Compound  Space group  Theory  Universal anisotropy index
La2PdZn7  P-4m2  ML-DFT-r2SCAN  2.5
CuNb2CS2  P3m1  ML-r²SCAN+rVV10  0.6
SiNi2Ga  I4/mmm  ML-DFT-r2SCAN  2.4
C14H10O4  P1  ML-DFT-r2SCAN  6
HfTiNi4Bi2  P4/mmm  ML-DFT-r2SCAN  1.3
Ga2Te3  Fddd  ML-r²SCAN+rVV10  0.6
Ba4Rh3Cu  Pmm2  ML-DFT-r2SCAN  1.1
CsIrPtSi2  P1  ML-DFT-r2SCAN  4